At the ML-r2SCAN+rVV10 level, a neutral mercury vacancy in rhombohedral Zr15Ag2Hg2Sb (R-3c, No. 167) (Hg-rich chemical potentials) shows a formation enthalpy of 3.62 eV.
At the ML-r2SCAN level, a neutral Zn vacancy in Zn5Au3 (I4/mcm) (Zn-rich) shows a formation enthalpy of 0.23 eV.